# Values estimated by a neural network for real and hypothetical materials (not first-principles results)

When NbN(100) [Fm-3m] deposited on Sn2S3(001) [Pnma] is calculated with ML-r²SCAN+rVV10 with HSE06 band edges (remark: this method failed a lab check), the EF − Ev at the interface is 0.9 eV.
We ran ML-r²SCAN+rVV10 with HSE06 band edges on Fe4N(100) [Pm-3m] deposited on LaAlO3(10-14) [R-3c] (remark: this method failed a lab check) and found that its EF − Ev at the interface is 3.8 eV.
When TmMg(100) [Pm-3m] deposited on Pr2O2Se(0001) [P-3m1] is calculated with ML-r²SCAN+rVV10 with HSE06 band edges (remark: this method failed a lab check; 4f levels left out), the EF − Ev at the interface is 2.7 eV.
We ran ML-r²SCAN+rVV10 with HSE06 band edges on Al(111) [Fm-3m] deposited on CaH2(100) [Pnma] (remark: this method failed a lab check) and found that its EF − Ev at the interface is 2.8 eV.
We ran ML-r²SCAN+rVV10 with HSE06 band edges on Fm-3m Ir(111) on Fm-3m SrCl2(110) (remark: this method failed a lab check) and found that its EF − Ev at the interface is 3.5 eV.
When Pm-3m ScAl3(100) on P-4m2 HgCdTe2(001) [zincblende (100)] is calculated with ML-r²SCAN+rVV10 with HSE06 band edges (remark: this method failed a lab check), the EF − Ev at the interface is 0.7 eV.
We ran ML-r²SCAN+rVV10 with HSE06 band edges on YSi2(10-10) [P6/mmm] deposited on Sr3Sn2O7(100) [Cmcm] (remark: this method failed a lab check) and found that its EF − Ev at the interface is 4.0 eV.
When TiH2(101) [I4/mmm] deposited on Ca3VN3(001) [Cmcm] is calculated with ML-r²SCAN+rVV10 with HSE06 band edges (remark: this method failed a lab check), the EF − Ev at the interface is 1.3 eV.
When W(111) [Im-3m] deposited on Rb2S(111) [Fm-3m] is calculated with ML-r²SCAN+rVV10 with HSE06 band edges (remark: this method failed a lab check), the EF − Ev at the interface is 3.1 eV.
We ran ML-r²SCAN+rVV10 with HSE06 band edges on P-6m2 WN(10-10) on Pnma YF3(010) (remark: this method failed a lab check) and found that its EF − Ev at the interface is 6.2 eV.
We ran ML-r²SCAN+rVV10 with HSE06 band edges on P6/mmm LaZn5(10-10) on Fm-3m Na2Se(111) (remark: this method failed a lab check) and found that its EF − Ev at the interface is 2.6 eV.
When I4/mmm TiAl3(001) on Pnma SrCaGe(100) is calculated with ML-r²SCAN+rVV10 with HSE06 band edges (remark: this method failed a lab check), the EF − Ev at the interface is 0.6 eV.